Surrogate-model predictions for materials that may not exist (not first-principles results).

| Crystal | Space group | System | Method | Ionization energy [eV] |
|---|---|---|---|---|
| strontium zirconium oxide Sr2ZrO4 | I4/mmm, no. 139 | (101) facet, from the bulk band edges | ML-r²SCAN | 4.65 |
| calcium tin telluride CaSn4Te5 | Immm, no. 71 | (011) facet, from the bulk band edges | ML-HSE | 4.20 |
| Na3OF (210) surface | Pm-3m, no. 221 | from the bulk band edges | ML-r²SCAN | 3.65 |
| Sr4MgSi2N6 (100) surface | Fddd, no. 70 | from the bulk band edges | ML-HSE | 2.87 |
| PbBiAl2O5F (111) surface | P42/m, no. 84 | from the bulk band edges | ML-r²SCAN | 5.97 |
| Na4Zr3Be2Ni2O12 | R-3c | (01-12) surface, from the bulk band edges | ML-r²SCAN | 4.90 |
| rubidium beryllium protactinium oxide Rb3Be2PaO6 | P-3m1, no. 164 | (10-11) facet, from the bulk band edges | ML-HSE | 4.67 |
| Ra2GeCl8 (101) surface | C2/m, no. 12 | from the bulk band edges | ML-HSE | 7.90 |